Ba6P3Br2I [P-3m1]
functional: ML-r²SCAN+rVV10
average electron effective mass: 0.49 mₑ

MgCdZnAs2 [P42/nmc]
functional: ML-r2SCAN
remark: without LO-TO splitting
maximum zone-center phonon frequency (no LO-TO splitting): 268 cm⁻¹

RbCu2HP2O8 [P-1], hydrogen vacancy (V(H))
functional: ML-r²SCAN with HSE06 band edges
remark: further charges may be stable
acceptor ionization energy (0/-1): 1.48 eV

MgSeO3·6H2O [R3]
functional: ML-r²SCAN+rVV10
formation energy per atom: -1.22 eV per atom

amorphous Y58Si42 oxynitride with 43% N
functional: ML-r²SCAN+rVV10
remark: a learned potential made the glass
Young's modulus: 121 GPa

ordered Ca3SbAs0.5P0.5 [P21/c], arsenic-site yttrium (Y(As)), at the chemical potential limit most favorable to the defect
functional: ML-r²SCAN+rVV10 with HSE06 band edges
remark: further charges may be stable
formation energy ΔE_f with the Fermi level at the center of the bandgap: 3.12 eV

C dissolved in W at 500 K
functional: ML-r2SCAN
ΔG_seg at grain boundaries: -2.85 eV

NiCu2O4 [C2/m]
functional: ML-HSE06
predicted VBM–CBM gap: 1.22 eV

(0001)-oriented TlNb6K2O15 surface [R-3m]
functional: ML-r2SCAN
work function φ: 3.06 eV

amorphous Zr18.04Nb7.73Si5.48Al0.97O67.79
functional: ML-r²SCAN+rVV10
remark: a learned potential made the glass
formation energy per atom: -3.31 eV per atom

Ba4NaSrAlSi2 [Cmcm]
functional: ML-LDA
compression modulus: 20.7 GPa

WPd2 [P63/mmc], (10-12) surface
functional: ML-r2SCAN
surface energy γ: 2.19 J/m2

SrTeO4 [P21/c]
functional: ML-r2SCAN
static dielectric constant κ: 10.5

Ag6CaSi2 [P4/mmm]
functional: ML-r2SCAN
predicted VBM–CBM gap: 0.00 eV

BiMnAlO5 [Pbam]
functional: ML-r²SCAN+U and HSE06
static dielectric constant κ: 27.4

Ge26H26V2N8O8 [Cm]
functional: ML-r²SCAN+rVV10
compression modulus: 21.1 GPa

Ni14In21VNb5La21 [P-4m2]
functional: ML-r2SCAN
compression modulus: 67 GPa

1L-PtSe2 supported on Td-MoTe2
functional: ML-r²SCAN+rVV10
unrelaxed work of separation W_sep: 0.28 J/m2

(001)-oriented Sc2Ba3P4 surface [Pnnm], from the bulk band edges
functional: ML-HSE06
valence band maximum below the vacuum level: 3.08 eV

Fe6Hf12Se [R-3m]
functional: ML-r2SCAN
compression modulus: 117 GPa

V3Sb2Te5 [I-43m], antimony vacancy (Vac(Sb))
functional: ML-r²SCAN with HSE06 band edges
remark: further charges may be stable
(+1/0) donor level above the valence band: 0.43 eV

NiAl(110)/Ca3BN3(110)
functional: ML-r²SCAN+rVV10 with HSE06 band edges
remark: this method failed a lab check
Φ_Bn: 0.34 eV

Ho2B3Pt8Rh4 [C2/m]
functional: ML-HSE06
remark: 4f levels left out
predicted VBM–CBM gap: 0.00 eV

BiZr3BC [Cmmm]
functional: ML-r2SCAN
ħω_p: 3.51 eV